Formula & Symmetry & Case & Theory & Remark & Result \\
\hline
strontium diarsenate (Sr₂As₂O₇) & Cmcm & Sr–As antisite pair, charge: 0 & ML-r2SCAN & - & defect formation energy E_form of a closely spaced antisite pair 5.05 eV \\
Cs₂PdSb & Cmcm & - & ML-r²SCAN+rVV10 & - & estimated electronic band gap 0.06 eV \\
In₃SnGe₂Te₈ & P3 & - & ML-r2SCAN & without LO-TO splitting & highest-frequency Γ mode without LO–TO splitting 223 1/cm \\
I4/mcm CoSn2(110) on Fd-3m La2Hf2O7(110) & - & - & ML-r²SCAN+rVV10 with HSE06 band edges & this method failed a lab check & n-type barrier height 2.28 eV \\
PbHfₓGe₁₋ₓO₃ (x = 0.5)/BaZrₓTi₁₋ₓO₃ (x = 0.25), (001) orientation, at the in-plane lattice constant of Ba₀.₅Pb₀.₅Hf₀.₂₅Ti₀.₇₅O₃ & - & - & an ML model of a dielectric-dependent hybrid + spin-orbit coupling & this method failed a lab check & valence band offset ΔEv (positive if lower in BaZr₀.₂₅Ti₀.₇₅O₃) 0.76 eV \\
Y7InSe5 & Cmcm & (010) surface & ML-r²SCAN+rVV10 & - & work function 3.30 eV \\
MnNi₂Zn₃ & Cmmm & - & ML-r2SCAN & - & formation energy -0.20 eV/atom \\
B24H46Cl2P2Pt & P21 & - & ML-r²SCAN+rVV10 & - & formation energy -0.15 eV/atom \\